Approximate values from a learned model for materials that may not exist (not first-principles results).

With ML-DFT (r2SCAN), we obtain for the (010) surface of Zn2TeS (Cm) a VBM depth below vacuum of 5.71 eV.
With ML-DFT (r2SCAN), we obtain for the (010) surface of Mg40Zn7GeN32 (Imm2) a VBM depth below vacuum of 3.30 eV.
Calculations on ordered Na1.5Li0.5CN2(0001) (R-3, No. 148) with ML-DFT (r2SCAN) yield a VBM depth below vacuum of 3.93 eV.
With ML-DFT (r2SCAN), we obtain for PtGe2Si21O48(001) (C2, No. 5) a VBM depth below vacuum of 6.99 eV.